- monolayer MoTe2 on ZrTe2: ML-r²SCAN+rVV10 unrelaxed separation energy per unit area 0.27 J m⁻²
- InSe(0001) [P-6m2] with an AlSb(100) overlayer: ML-r²SCAN+rVV10 (remark: this method failed a lab check) interfacial work of separation 0.28 J m⁻²
- film of ScPd3(111) on hexagonal Si3N4(10-10): ML-r²SCAN+rVV10 with HSE06 band edges (remark: this method failed a lab check) barrier height Φ_Bn 3.75 eV
- crystalline AlW on amorphous Al2O3: ML-DFT-r2SCAN (remark: a learned potential made the glass; this method failed a lab check) effective work function 3.88 eV
- Cu4Ge4Tm3 in Immm, (1 2 1) slab: an ML model of the study of adsorption in HSE06+D4 (starting from r²SCAN's structures) adsorption energy ΔE_H calculated with HSE06+D4 -0.50 eV
- In8Ge2Sb2Te88 glass (at.%): ML-r²SCAN+D3 (remark: a learned potential made the glass) formation energy 0.02 eV atom⁻¹
- Im-3m Mo(100) on Fm-3m Cs2ZrCl6(110): ML-r²SCAN+rVV10 with HSE06 band edges (remark: this method failed a lab check) barrier height Φ_Bn 0.55 eV
- CaO2Sb in Pnma: ML-DFT-r2SCAN estimated band gap 0.00 eV